Estimated by a model fitted to DFT

Compound  Theory  Remark  Result
film of P6/mmm TaB2(10-12) on C2/c CaAl4O7(11-1)  ML-estimated r2SCAN+rVV10  this method failed a lab check: work of separation  ideal work of separation (W_sep) 1.91 J/m2
Sr(001) on BN(110) (zinc blende structure)  ML-estimated r2SCAN+rVV10  this method failed its lab check  separation work 1.23 J/m2
Fm-3m PtIn2(111) on P3121 Se(10-10)  ML-estimated r2SCAN+rVV10  this method failed a lab check: work of separation  ideal work of separation (W_sep) 0.8 J/m2
film of P4/mmm MnAl(001) on P63/mmc Lu(0001)  ML-estimated r2SCAN+rVV10  -  ideal work of separation (W_sep) 3.36 J/m2
film of Fm-3m Ag(100) on I-42m Cu2ZnSiTe4(110)  ML-estimated r2SCAN+rVV10  this method failed a lab check: work of separation  ideal work of separation (W_sep) 0.97 J/m2
film of Pnnm PtGe2(010) on Pm-3m YZn(110)  ML-estimated r2SCAN+rVV10  -  ideal work of separation (W_sep) 2.54 J/m2
film of P4/mmm MnPt(101) on P42/mnm MnF2(101)  ML-estimated r2SCAN+rVV10  this method failed a lab check: work of separation  ideal work of separation (W_sep) 1.33 J/m2
Fm-3m Co2MnSi(111) on I41/a SrMoO4(112)  ML-estimated r2SCAN+rVV10  this method failed a lab check: work of separation  ideal work of separation (W_sep) 1.39 J/m2
Pnma CsPbBr3(010) on F-43m ZnSe(110)  ML-estimated r2SCAN+rVV10  -  ideal work of separation (W_sep) 0.42 J/m2
film of Pnma HfSi(210) on R-3c NdAlO3(01-12)  ML-estimated r2SCAN+rVV10  this method failed a lab check: work of separation  ideal work of separation (W_sep) 1.65 J/m2
film of Fm-3m Co(110) on Fm-3m Cs2TeCl6(111)  ML-estimated r2SCAN+rVV10  this method failed a lab check: work of separation  ideal work of separation (W_sep) 1.06 J/m2
film of Fm-3m Pd(100) on Pm-3n Nb3Ge(100)  ML-estimated r2SCAN+rVV10  -  ideal work of separation (W_sep) 5.16 J/m2